Surrogate-model predictions for known or invented materials (not simulated directly).

ML-r²SCAN+rVV10 with HSE06 band edges run on PtN2S2 (C2/m, No. 12), carbon dopant on a nitrogen site (remark: further charges may be stable) finished: (+1/0) thermodynamic transition level above the valence band edge = 1.4 eV
ML-HSE06 hybrid DFT run on GaBO3 (gallium borate) (R-3c, No. 167), vacant oxygen site (remark: further charges may be stable) finished: (+1/0) thermodynamic transition level above the valence band edge = 3.5 eV
ML-HSE06 hybrid DFT run on Mg2SbN3 (Cmc21), W on Sb's site (remark: further charges may be stable) finished: (+1/0) thermodynamic transition level above the valence band edge = 2.6 eV
ML-r²SCAN with HSE06 band edges run on GaAl2P3 (Cc), interstitial P (remark: further charges may be stable) finished: (+1/0) thermodynamic transition level above the valence band edge = 1.1 eV
ML-HSE06 hybrid DFT run on GeAs (germanium arsenide) (P63/m, No. 176), arsenic interstitial (remark: further charges may be stable) finished: (+1/0) thermodynamic transition level above the valence band edge = 0.6 eV
ML-r²SCAN+rVV10 with HSE06 band edges run on CoGe2B12Se12 (P21/c, No. 14), fluorine dopant on a selenium site (remark: further charges may be stable) finished: (+1/0) thermodynamic transition level above the valence band edge = 0.9 eV
ML-DD-RSH-CAM run on KSn2I4Br (Cmcm, No. 63), hydrogen at an interstitial site (remark: further charges may be stable) finished: (+1/0) thermodynamic transition level above the valence band edge = 1.1 eV
ML-r²SCAN+rVV10 with HSE06 band edges run on BaHgSe2 (Pmc21, No. 26), europium dopant on a mercury site (remark: further charges may be stable) finished: (+1/0) thermodynamic transition level above the valence band edge = 0.6 eV
ML-HSE06 hybrid DFT run on Cu4Si3GeO12 (Pc, No. 7), vacant oxygen site (remark: further charges may be stable) finished: (+1/0) thermodynamic transition level above the valence band edge = 1.7 eV
ML-r²SCAN+rVV10 with HSE06 band edges run on SrAcSbTe (R3m, No. 160), actinium antisite on the strontium site (remark: further charges may be stable) finished: (+1/0) thermodynamic transition level above the valence band edge = 1.1 eV
ML-HSE06 hybrid DFT run on PdTeO4 (C2/c, No. 15), bromine dopant on an oxygen site (remark: further charges may be stable) finished: (+1/0) thermodynamic transition level above the valence band edge = 1.1 eV
ML-HSE06 hybrid DFT run on Na2CeTeO6 (R-3, No. 148), vacant sodium site (remark: further charges may be stable) finished: (+1/0) thermodynamic transition level above the valence band edge = 0.6 eV
ML-HSE06 hybrid DFT run on ilmenite-type calcium stannate, holmium dopant on a calcium site (remark: further charges may be stable; 4f levels left out) finished: (+1/0) thermodynamic transition level above the valence band edge = 4.7 eV
ML-HSE06 hybrid DFT run on Mn2Cd3Se5 (I-4m2, No. 119), cadmium interstitial (remark: further charges may be stable) finished: (+1/0) thermodynamic transition level above the valence band edge = 1.9 eV
ML-HSE06 hybrid DFT run on Mg2GaSbN4 (Pmn21, No. 31), tungsten dopant on an antimony site (remark: further charges may be stable) finished: (+1/0) thermodynamic transition level above the valence band edge = 2.6 eV
ML-r²SCAN+rVV10 with HSE06 band edges run on Ca6Bi2AsP (P21/c, No. 14), sulfur dopant on a phosphorus site (remark: further charges may be stable) finished: (+1/0) thermodynamic transition level above the valence band edge = 1.4 eV